compound & space group & case & method & remark & ε(0/−) − Ev [eV] \\
\hline
AcCl3 & P6_3/m & substitutional Hf on the Ac site (Hf_{Ac}) & ML-r²SCAN+rVV10 with HSE06 band edges & further charges may be stable & 5.50 \\